Estimated by a model fitted to DFT

molybdenite (molybdenum disulfide) (space group #194), hafnium dopant on a molybdenum site complexed with a hafnium dopant on a molybdenum site by surrogate hybrid DFT (HSE06) → binding energy of the complex (Hf_Mo^1- + Hf_Mo^0 → (Hf_Mo–Hf_Mo)^1-, energy cost of separating the pair) 0.37 eV